Rough figures, taken from calculations and perturbed at random

Q: What does approximate HSE06 give for the Sc–vacancy pair moving on the Ga sublattice in GaP (space group F-43m, no. 216) (zinc-blende, q=-3)?
A: The migration energy (Em) for three-dimensional transport is 2.21 eV.

Q: What does approximate r2SCAN give for interstitial Ag diffusion in CdTe (space group F-43m, no. 216) (zinc-blende, q=+1)?
A: The migration energy (Em) for three-dimensional transport is 0.17 eV.